- Rb2GeW3O12 (210) surface (P4_332): ML-r²SCAN IP 6.4 eV
- HgNdKPo3 (010) surface (Cmcm): ML-r2SCAN+rVV10 (remark: 4f levels left out) IP 3.4 eV
- Be4SrO5 (11-23) surface (R3): ML-r²SCAN IP 5.2 eV
- ZnLiO (001) surface (I4/mmm): ML-r²SCAN IP 4.0 eV
- SO2ClF (Pca21), (101) surface: ML-r²SCAN IP 8.7 eV
- YSb2O4Br (001) surface (P42_12): ML-r²SCAN IP 6.5 eV
- Cs2ZnNi2TiS6 (P-4), (101) surface: ML-r²SCAN IP 4.3 eV
- WVCsO6 (100) surface (Ima2): ML-r²SCAN IP 6.3 eV
- CaZrB2O6 (10-14) surface (R-3): ML-r²SCAN IP 6.7 eV
- RuYbCa2O6 (100) surface (P2_1/c): ML-r2SCAN+rVV10 IP 5.1 eV
- Nb2BaTl2O7 (112) surface (I4/mmm): ML-r²SCAN IP 5.5 eV
- Ti2Cu2O5 (20-1) surface (Cm): ML-r²SCAN IP 5.4 eV
- Mg2NbN3 (C2/c), (11-1) surface: ML-r²SCAN IP 4.7 eV
- CdSb32O47 (1-10) surface (P1): ML-r²SCAN IP 5.3 eV
- PbZnO3 (0001) surface (R-3): ML-r2SCAN+rVV10 IP 7.2 eV
- VGa26Se27 (100) surface (Fm-3m): ML-r²SCAN IP 4.8 eV
- Ac2PbO5 (100) surface (Pnma): ML-r²SCAN IP 5.2 eV
- Ac2PH2Cl (0001) surface (P-3m1): ML-r2SCAN+rVV10 IP 5.0 eV
- Sr4GeS2 (112) surface (I4_1/amd): ML-r²SCAN IP 2.2 eV
- NdAsO4 (I41/a), (211) surface: ML-r²SCAN (remark: 4f levels left out) IP 7.0 eV
- CaBaCsH3Se (100) surface (I4mm): ML-r²SCAN IP 4.3 eV
- CoCuO2 (100) surface (C2/m): ML-r2SCAN+U+rVV10 IP 5.4 eV
- Ag2Ba3Te6 (0001) surface (R-3c): ML-r²SCAN IP 4.7 eV
- Ge4SiTe4 (110) surface (I-4): ML-r²SCAN IP 4.7 eV
- CrGe2O6 (001) surface (Fdd2): ML-r²SCAN IP 7.2 eV
- AlSrON (010) surface (Pca2_1): ML-r2SCAN+rVV10 IP 2.2 eV
- PbIn2O5 (112) surface (I4_1/amd): ML-r²SCAN IP 6.9 eV
- Se5O4Cl22 (1-10) surface (P1): ML-r2SCAN+rVV10 IP 7.3 eV
- NaInS2 (R-3m), (10-11) surface: ML-r²SCAN IP 5.3 eV
- BiLaO3 (001) surface (C2/c): ML-r2SCAN+rVV10 IP 5.0 eV
- Ra2ThO4 (Pbam), (110) surface: ML-r2SCAN+rVV10 IP 3.1 eV
- In2BiSrO6 (10-11) surface (R3): ML-r²SCAN IP 4.6 eV